Every entry in this file is a machine-learned estimate of what the listed functional would return, not a calculated or measured result. Some random noise has been added.

For the Cr-on-Si substitution and one Pd atom in place of a host Si atom side by side in Si (Fd-3m), the ML-estimated HSE06 pair binding energy (energy of the isolated neutral defects minus that of the neutral pair) is about 1.0 eV.
We consider the nearest-neighbour configuration of a single Ag interstitial and the Fe-on-Si substitution in SiGe, for which the ML-estimated HSE06 complex binding energy (sum of the two neutral formation energies minus that of the neutral pair) is 1.5 eV.
The ML-estimated HSE06 data give the pair dissociation energy (energy needed to split the neutral pair into isolated neutral defects) for a complex of Pt on the Ge sublattice and an extra vanadium atom between lattice sites at nearest-neighbour separation in SiGe, ordered as zinc blende (the real alloy is random) as about 1.9 eV.
The ML-estimated HSE06 number for the binding energy (separated minus paired, all defects neutral) of a complex of the Ag-on-Ge substitution and Cu substituting for Ge at nearest-neighbour separation in Ge is 0.58 eV.
The ML-estimated HSE06 value of the binding energy (energy released when two neutral defects form a neutral pair) for the 1NN complex of Al at an interstitial site with one Ag atom in an interstitial position in SiGe (F-43m) is 0.6 eV.
If you need the pair dissociation energy (energy needed to split the neutral pair into isolated neutral defects) for a single Re atom replacing Ge adjacent to substitutional Ti on the Ge site in Ge, ML-estimated HSE06 gives 1.2 eV.
The ML-estimated HSE06 value of the cumulative binding energy for the dopant-decorated vacancy C3AlV in germanium (remark: all defects neutral) is 0.9 eV.
In this work, the interstitial binding energy (relative to the existing neutral cluster and a distant neutral interstitial, positive if bound) for a single Cl interstitial bound to the CV complex in germanium at the ML-estimated HSE06 level is 3.1 eV.
For the B_Si substitutional defect with Nb at a site normally held by Si as its nearest neighbour in Si (Fd-3m), the neutral-pair binding energy (positive when the pair is more stable than its separate neutral parts) expected from ML-estimated HSE06 is about 2.07 eV.
In the ML-estimated HSE06 description of one Zn atom in an interstitial position next to an empty Ge lattice site in SiGe (F-43m) (remark: all defects neutral), the pair binding energy is 4.45 eV.
With ML-estimated HSE06, the binding energy (neutral pair relative to its separate neutral parts, positive if bound) for an empty Si lattice site immediately neighbouring Se occupying one Si site in SiGe, ordered as zinc blende (the real alloy is random) is 2.1 eV.
In the ML-estimated HSE06 description of the Fe_i defect held at a vacancy whose nearest neighbours include three Sn in germanium, the neutral-interstitial binding energy is 2.4 eV.
Within the ML-estimated HSE06 approximation, the neutral-state binding energy for a single Fe atom replacing Ge directly beside the Pd_i defect in germanium takes the value about 1.3 eV.
The incremental interstitial binding energy for the Nb_i defect added to a vacancy whose nearest neighbours include one Be in silicon (remark: all defects neutral), according to ML-estimated HSE06, is 3.1 eV.
With the ML-estimated HSE06 functional, the overall cluster binding energy (all species neutral, positive when more stable than the fully separated parts) for the InAs2V cluster in Si works out to about 5.0 eV.
Evaluating the binding energy (drop in energy from two distant neutral defects to one neutral pair) for the first-neighbour pair formed by the B interstitial and the Se_Si substitutional defect in SiGe with ML-estimated HSE06 gives about 0.91 eV.
Using ML-estimated HSE06, we find that the pair binding energy for the nearest-neighbour pair of substitutional vanadium on the Ge site and one W atom in an interstitial position in germanium (remark: all defects neutral) is 2.2 eV.
Within the ML-estimated HSE06 approximation, the pair stabilization energy (energy saved by combining two neutral defects into a neutral complex) for the P_Ge substitutional defect immediately neighbouring Ta at an interstitial site in Ge (Fd-3m) takes the value 0.9 eV.
